Machine-learning estimates, not calculations

At the surrogate r²SCAN+rVV10 level, CaS(100) [Fm-3m] with a PrH2(111) [Fm-3m] overlayer (remark: this method failed a lab check: work of separation) shows a work of separation of 0.49 J/m².